Surrogate-model predictions

Calculations on Pm-3m LaPd3(110) on Cmcm YSi(111) with ML-r2SCAN+rVV10 yield a work of separation of 2.9 J/m².